Output of a DFT surrogate (not simulated directly).

ML-r2SCAN gives As₈Se₁₅S₇₇ glass (at.%) (remark: a learned potential made the glass) an εs of 5.47. ML-r2SCAN gives amorphous Ge27Sn25S48 (remark: a learned potential made the glass) an εs of 25.4. ML-r2SCAN gives (Al₂O₃)₀.₅₃₈(TeO₂)₀.₄₆₂ glass (remark: a learned potential made the glass) an εs of 11.1. ML-r2SCAN gives Si₇₈C₁₂N₁₀ glass (2.483 g/cc) (remark: a learned potential made the glass) an εs of 17.3.